Neural-network predictions for possibly hypothetical materials (not calculations):

rubidium monogermanide (I4_1/acd) / ML-HSEsol / estimated Eg: 1.49 eV
Li3ZnAsSe (Cc) / ML-G0W0 with spin-orbit coupling / estimated Eg: 2.52 eV
Sr2NbMoO6 (C2/m) / ML-HSE06 / estimated Eg: 1.32 eV
C15H16BrVO4 (P21) / ML-HSE06 / estimated Eg: 3.51 eV
InTiBO5 (P31) / ML-DD-RSH-CAM with spin-orbit coupling / estimated Eg: 5.63 eV
Y3Ag3TeS8 (R-3m) / ML-HSE06 / estimated Eg: 2.00 eV
Li2Y2Pb2W9O24 (R3m) / ML-HSE06 / estimated Eg: 2.14 eV
Cs3LiHf2O6 (C2/m) / ML-HSE06 / estimated Eg: 4.87 eV
LiYVWO6 (R3) / ML-HSE06 / estimated Eg: 1.63 eV
Mn10AgAu6Se4O16 (Cm) / ML-HSE06 / estimated Eg: 0.08 eV
Rb2NaTmF6 (I4/m) / ML-HSE06 (remark: 4f levels left out) / estimated Eg: 8.97 eV
BiCuO3 (Fd-3m) / ML-HSE06 / estimated Eg: 0.69 eV
SrTa2In2BiPdO11 (P312) / ML-HSE06 / estimated Eg: 1.75 eV
BiBa6O8Br (Fm-3m) / ML-HSE06 / estimated Eg: 2.37 eV
Be3B2Te3N2 (R3m) / ML-HSE06 / estimated Eg: 1.66 eV
H26C36BrClO8 (P-1) / ML-HSE06 / estimated Eg: 3.01 eV
PrHfSbO6 (P-1) / ML-HSEsol (remark: 4f levels left out) / estimated Eg: 5.16 eV
CsKHg10Cl22 (C2/c) / ML-HSE06 / estimated Eg: 3.64 eV
SrBr2 (Pbca) / ML-HSE06 / estimated Eg: 5.78 eV
ordered Mg0.125Hg0.875Te (F-43m) / ML-HSE06 / estimated Eg: 0.36 eV
Ba8SrSb6 (R-3) / ML-HSE06 / estimated Eg: 0.98 eV
iridium sesquioxide (Pnn2) / ML-HSE06+D3 / estimated Eg: 1.75 eV
NiInGa3Sn2 (P6_3/mmc) / ML-HSE06 / estimated Eg: 0.00 eV
Rb3TaSe2S2 (P2_1/m) / ML-HSE06 / estimated Eg: 3.31 eV
Sn2NbF9 (P2_13) / ML-HSE06 / estimated Eg: 4.67 eV
trisodium antimonate (P2/c) / ML-HSE06 / estimated Eg: 4.18 eV
Ba2Sr3Pu2V3Cr5F5 (P4/nmm) / ML-HSE06 / estimated Eg: 0.00 eV
AgBr (P4/nmm) / ML-HSE06+D3 / estimated Eg: 2.22 eV
RbMgGaSO6 (F-43m) / ML-HSE06 / estimated Eg: 3.95 eV
Mg2CoAu6 (Pbam) / ML-HSE06 / estimated Eg: 0.00 eV
Mn2CdHgS4 (P-4m2) / ML-HSE06 / estimated Eg: 2.01 eV
SiMnO3 (P4/mmm) / ML-HSE06 / estimated Eg: 3.82 eV